* a-Ge0.38As0.37Se0.25: ML-r2SCAN+rVV10 (remark: a learned potential made the glass) formation energy 0.00 eV/atom
* MnRaTe2 (space group Pnma): ML-r2SCAN+rVV10 estimated band gap 1.61 eV